Al0.125Ga0.875As/Al0.8125Ga0.1875As on ZnSe(001) by ML-HSE06 + spin-orbit coupling (remark: this method failed a lab check) => CBM of Al<sub>0.8125</sub>Ga<sub>0.1875</sub>As relative to Al<sub>0.125</sub>Ga<sub>0.875</sub>As 0.1 eV
interface of GeSn (Sn fraction 0.0625) with MgSSe (Se fraction 0.0625), pseudomorphic on AlAs(001) by ML-HSE06 + spin-orbit coupling (remark: this method failed a lab check) => CBM of MgS<sub>0.9375</sub>Se<sub>0.0625</sub> relative to Ge<sub>0.9375</sub>Sn<sub>0.0625</sub> 0.6 eV
interface of HgS<sub>0.5625</sub>Se<sub>0.3125</sub>Te<sub>0.125</sub> with Al<sub>0.5</sub>Ga<sub>0.5</sub>As<sub>0.25</sub>Sb<sub>0.75</sub>, pseudomorphic on InP(001) by ML-HSE06 + spin-orbit coupling (remark: this method failed a lab check) => CBM of Al<sub>0.5</sub>Ga<sub>0.5</sub>As<sub>0.25</sub>Sb<sub>0.75</sub> relative to HgS<sub>0.5625</sub>Se<sub>0.3125</sub>Te<sub>0.125</sub> 1.5 eV
interface of In<sub>0.375</sub>Ga<sub>0.625</sub>As<sub>0.375</sub>P<sub>0.625</sub> with InGaP (In fraction 0.3125), pseudomorphic on GaAs(110) by ML-HSE06 + spin-orbit coupling (remark: this method failed a lab check) => CBM of In<sub>0.3125</sub>Ga<sub>0.6875</sub>P relative to In<sub>0.375</sub>Ga<sub>0.625</sub>As<sub>0.375</sub>P<sub>0.625</sub> 0.2 eV